Estimated by a model fitted to DFT

1. Ru4Si3 (001) on top of In4Se3 (100): estimated r2SCAN+rVV10 (remark: this method failed a lab check: work of separation) ideal work of separation 1.8 J/m^2
2. Be (0001) on a wurtzite-type GaN (10−10) substrate: estimated r2SCAN+rVV10 (remark: this method failed its lab check) ideal work of separation 1.9 J/m^2
3. MnPt (001) on top of Y2BiO2 (001): estimated r2SCAN+rVV10 ideal work of separation 2.9 J/m^2
4. Sb (0001) on top of Ge4As2Te7 (0001): estimated r2SCAN+rVV10 (remark: this method failed a lab check: work of separation) ideal work of separation 0.4 J/m^2
5. Co2Al9 (101) on top of Sn (110): estimated r2SCAN+rVV10 ideal work of separation 2 J/m^2
6. I4/mmm ZrAl3(001) on Pm-3m YZn(100): estimated r2SCAN+rVV10 ideal work of separation 2.7 J/m^2
7. Nb3Al2C (100) on top of AgScO2 (01-12): estimated r2SCAN+rVV10 (remark: this method failed a lab check: work of separation) ideal work of separation 2.3 J/m^2
8. LaMg (100) on top of LaPt2 (110): estimated r2SCAN+rVV10 ideal work of separation 3 J/m^2
9. Ta2Ni (211) on top of cubic CuI (110): estimated r2SCAN+rVV10 (remark: this method failed a lab check: work of separation) ideal work of separation 1.9 J/m^2
10. I4/mmm MoSi2(101) on R-3m RbTmO2(0001): estimated r2SCAN+rVV10 (remark: this method failed a lab check: work of separation) ideal work of separation 0.4 J/m^2
11. Li (110) on an antifluorite-type Na2O (110) substrate: estimated r2SCAN+rVV10 (remark: this method failed a lab check: a work of adhesion's change between two substrates) ideal work of separation 1 J/m^2
12. Nb3B2 (100) on top of Hf (10-10): estimated r2SCAN+rVV10 ideal work of separation 4.6 J/m^2
13. YMg (110) on top of ErMg (110): estimated r2SCAN+rVV10 ideal work of separation 2.2 J/m^2
14. YCu5 (10-10) on top of TaRu (101): estimated r2SCAN+rVV10 ideal work of separation 3.3 J/m^2
15. V (110) on top of Cr5B3 (112): estimated r2SCAN+rVV10 ideal work of separation 5.7 J/m^2
16. Ba2OTe (001) on top of ferroelectric orthorhombic HfO2 (110): estimated r2SCAN+rVV10 ideal work of separation 1.2 J/m^2
17. NdHg (100) on top of MgO (100): estimated r2SCAN+rVV10 (remark: this method failed a lab check: work of separation) ideal work of separation 0.8 J/m^2
18. MnIr (112) on top of CaZn2P2 (0001): estimated r2SCAN+rVV10 (remark: this method failed a lab check: work of separation) ideal work of separation 2.5 J/m^2
19. Y (0001) on a ZrO2 (111) (baddeleyite type) substrate: estimated r2SCAN+rVV10 (remark: this method failed a lab check: a work of adhesion's change between two substrates) ideal work of separation 1.9 J/m^2
20. Ag (100) on top of MnO2 (100): estimated r2SCAN+rVV10 (remark: this method failed a lab check: work of separation) ideal work of separation 1.4 J/m^2
21. tetragonal YSi2 (001) on top of tetragonal BaTiO3 (100): estimated r2SCAN+rVV10 (remark: this method failed a lab check: work of separation) ideal work of separation 1.6 J/m^2
22. Ta (110) on a Si-terminated X1 oxyorthosilicate-type La2SiO5 (010) substrate: estimated r2SCAN+rVV10 (remark: this method failed a lab check: a work of adhesion's change between two substrates) ideal work of separation 1.4 J/m^2
23. Na3P (0001) on top of Ge2Sb2Te5 (0001): estimated r2SCAN+rVV10 ideal work of separation 0.5 J/m^2
24. V2GaC (10-10) on top of CuScS2 (11-20): estimated r2SCAN+rVV10 (remark: this method failed a lab check: work of separation) ideal work of separation 1 J/m^2
25. Cr3C2 (100) on top of FePt (100): estimated r2SCAN+rVV10 ideal work of separation 5.8 J/m^2
26. Fm-3m Co2FeAl(111) on Pm-3m LuMg(111): estimated r2SCAN+rVV10 ideal work of separation 3.7 J/m^2
27. Ce (001) on a rock salt-type KBr (110) substrate: estimated r2SCAN+rVV10 (remark: this method failed a lab check: a work of adhesion's change between two substrates) ideal work of separation 0.5 J/m^2
28. Ru (0001) on a FeB-type HfSi (210) substrate: estimated r2SCAN+rVV10 (remark: this method has passed no lab check, and failed one on pairs that react) ideal work of separation 4.2 J/m^2
29. Al (111) on an Y-terminated aluminium diboride-type YB2 (11−21) substrate: estimated r2SCAN+rVV10 (remark: this method has passed no lab check, and failed one on pairs that react) ideal work of separation 1.9 J/m^2
30. NbGa3 (101) on top of ZnO2H2 (001): estimated r2SCAN+rVV10 (remark: this method failed a lab check: work of separation) ideal work of separation 1.3 J/m^2
31. ZrGe (110) on top of Pd4Se (001): estimated r2SCAN+rVV10 ideal work of separation 3.5 J/m^2
32. CuAu (101) on an ilmenite-type MgTiO3 (0001) substrate: estimated r2SCAN+rVV10 (remark: this method failed a lab check: a work of adhesion's change between two substrates) ideal work of separation 0.8 J/m^2